Estimated by a model fitted to DFT

According to ML-HSE06, the Al_Si-Be_Si complex in 3C-SiC (remark: shallow levels aren't counted) has a transition level above valence band (-1/-2) of 0.92 eV.